Ca2MgCo4Sb3 (space group P-4m2) by ML-DFT (r2SCAN) -> light transmittance τ_v of a 10 nm layer 33.5 %
Mg6Zn2Al (space group Immm, #71) by ML-DFT (r2SCAN) -> light transmittance τ_v of a 10 nm layer 17.2 %
Ba2SrFe4CuPd4Rh (space group P-4m2, #115) by ML-r²SCAN+rVV10 -> light transmittance τ_v of a 10 nm layer 27.8 %
Y2AlZn6Pd13 (space group Pmmn) by ML-DFT (r2SCAN) -> light transmittance τ_v of a 10 nm layer 26.3 %
LaMg16Al12 (space group I-43m, #217) by ML-DFT (r2SCAN) -> light transmittance τ_v of a 10 nm layer 13.3 %
Ir5Sb4Te (space group Immm) by ML-r²SCAN+rVV10 -> light transmittance τ_v of a 10 nm layer 29.5 %
Zn4CrGa3Co8 (space group I4mm, #107) by ML-DFT (r2SCAN) -> light transmittance τ_v of a 10 nm layer 20.9 %
Sc3Hf2N5 (space group I4/mmm) by ML-r²SCAN+rVV10 -> light transmittance τ_v of a 10 nm layer 95 %
CaMg3Au2 (space group C2/m, #12) by ML-DFT (r2SCAN) -> light transmittance τ_v of a 10 nm layer 33.6 %
Sn2Ni3Cu4 (space group C2/m) by ML-DFT (r2SCAN) -> light transmittance τ_v of a 10 nm layer 31.8 %
TbRhV3 (space group I4mm, #107) by ML-DFT (r2SCAN) -> light transmittance τ_v of a 10 nm layer 18.8 %
Zr6RuGe2 (space group P-62m, #189) by ML-DFT (r2SCAN) -> light transmittance τ_v of a 10 nm layer 24.2 %